Formula; Space group; Case; Theory; Remark; Result
amorphous SiO2/HfO2 with an oxide layer of 50% Rb and 50% Ta; -; -; ML-r2SCAN meta-GGA; "a learned potential made the glass; this method failed a lab check; the HfO2 is largely crystalline"; shift in threshold voltage -1.183 V
monoclinic Ba₂MgAl₂P₄; C2/m; S dopant on a P site, under the most favorable growth conditions for the defect; ML-r²SCAN+rVV10 with HSE06 band edges; further charges may be stable; formation energy for EF in the middle of the band gap 0.20 eV
amorphous Ga18Si6S76; -; -; ML-r²SCAN+D3; a learned potential made the glass; estimated energy gap excluding band tails 1.83 eV
film of Sc₃Re on amorphous Al₂O₃; -; -; ML-r2SCAN meta-GGA; "a learned potential made the glass; this method failed a lab check"; effective work function 3.39 eV
orthorhombic V₆Si₅(010)/cubic SrSe(100) interface; -; -; ML-r²SCAN+rVV10 with HSE06 band edges; this method failed a lab check; Schottky barrier height for electrons 0.75 eV
I4/mmm La2O2Te(101) on R-3c IrF3(01-12); -; -; ML-r²SCAN+rVV10; this method failed a lab check; interfacial work of separation 1.52 J/m^2
TlTePS4; Pna21; -; ML-HSE06 hybrid DFT; -; estimated E_gap 2.33 eV
monoclinic CaVO₂(PO₄); P2₁/c; vanadium on the Ca site, under the most favorable growth conditions for the defect; ML-r²SCAN with HSE06 band edges; further charges may be stable; formation energy for EF in the middle of the band gap 0.41 eV
ML WS₂/amorphous Ga₀.₆Al₀.₄O₁.₅ interface; -; -; ML-r²SCAN with hybrid band edges; "a learned potential made the glass; this method failed a lab check"; conduction band discontinuity ΔEc (positive if higher in Ga₀.₆Al₀.₄O₁.₅) 0.35 eV
monoclinic Sr₃Ge₂P₄; C2/c; interstitial F atom, under the most favorable growth conditions for the defect; ML-r²SCAN+rVV10 with HSE06 band edges; further charges may be stable; formation energy for EF in the middle of the band gap 1.39 eV
cubic Au(111)/cubic SnTe(111) interface; -; -; ML-r²SCAN+rVV10 with HSE06 band edges; this method failed a lab check; Schottky barrier height for electrons 0.42 eV
tetragonal CaHfBi; P4/nmm; -; ML-r²SCAN+rVV10; -; formation enthalpy -0.63 eV per atom
LiNiZn3; Cmcm; (111) surface; ML-r2SCAN meta-GGA; -; WF 3.64 eV
spinel MgFe₂O₄(100) slab; -; -; ML-r2SCAN meta-GGA; -; r²SCAN adsorption energy of H -1.05 eV
amorphous Si74Ti19Sc7 oxynitride with 38% N; -; -; ML-r2SCAN meta-GGA; a learned potential made the glass; formation energy per atom -2.20 eV per atom
Cu3Au(111) on Ti2N(101) (anti-rutile structure); -; -; ML-r²SCAN+rVV10; this method failed a lab check; interfacial work of separation 2.83 J/m^2